Machine-learning estimates, not calculations

Compound, Space group, Case, Theory, Remark, Result
beta-Ga₂O₃, -, pair made of Sn on the Ga site and Mo on the Ga site, ML-predicted HSE, shallow levels aren't counted, E(+2/+1) - E_VBM 2.8 eV
4H-SiC, P63mc, interstitial F next to interstitial Li, ML-estimated HSE, -, E_b (positive if bound) for (Fᵢ–Liᵢ)⁰ from Fᵢ⁻¹ + Liᵢ⁺¹ 1.09 eV
HfZrO4, Pc, "interstitial Hf next to interstitial N, an ordered alloy", estimated HSE, -, E_b (positive if bound) for (Hfᵢ–Nᵢ)⁺³ from Hfᵢ⁺⁴ + Nᵢ⁻¹ 1.68 eV
GaAs, -, pair made of Sn on the Ga site and P on the As site, ML-HSE, -, E_b (positive if bound) for (P_As–Sn_Ga)⁺¹ from P_As⁰ + Sn_Ga⁺¹ 0.01 eV
monoclinic HfO₂, -, pair made of In on the Hf site and Be on the Hf site, surrogate HSE, shallow levels aren't counted, E(+1/0) - E_VBM 0.64 eV
monoclinic ZrO₂, P2₁/c, pair made of interstitial Fe and C on the O site, ML-estimated HSE, shallow levels aren't counted, E(+5/+4) - E_VBM 2.27 eV
diamond-cubic Ge, Fd-3m, Be on Ge's site next to Ga on Ge's site, estimated HSE, shallow levels aren't counted, E(-2/-3) - E_VBM 0.4 eV
cubic Sc₂O₃, Ia3̄, pair made of interstitial Fe and Ba on the Sc site, ML-HSE, shallow levels aren't counted, E(+2/+1) - E_VBM 1.87 eV
zinc-blende ZnSe, F-43m, I on Se's site next to interstitial F, surrogate HSE, -, E_b (positive if bound) for Fermi level at the valence band maximum 0.15 eV
HfSiO₄, I4₁/amd, "Ni diffusing interstitially, zircon-type, 1+ charge state", ML-r²SCAN, -, migration barrier 0.48 eV
2H-WS₂, -, pair made of Mo on the W site and Mo on the W site, ML-estimated HSE, -, E_b (positive if bound) for Fermi level in the middle of the gap -0.17 eV
Y₂O₃, Ia3̄, "vacancy-assisted diffusion of substitutional S on O sites, bixbyite, 2+ charge state", estimated r²SCAN, -, migration barrier 1.73 eV
cubic In₂O₃, -, pair made of Si on the In site and Br on the O site, surrogate HSE, -, E_b (positive if bound) for (Br_O–Si_In)⁺² from Br_O⁺¹ + Si_In⁺¹ 0.06 eV
GaN, -, pair made of Mn on the Ga site and Mn on the Ga site, ML-HSE, shallow levels aren't counted, E(+1/0) - E_VBM 0.85 eV
InGaZnO4, P2/m, "Be on Zn's site next to Ca on In's site, an ordered alloy", ML-predicted HSE, -, E_b (positive if bound) for (Be_Zn–Ca_In)⁻¹ from Be_Zn⁰ + Ca_In⁻¹ 0.08 eV
alpha-BeO, -, pair made of a vacancy on the O sublattice and Hf on the Be site, ML-predicted HSE, -, E_b (positive if bound) for neutral defects 4 eV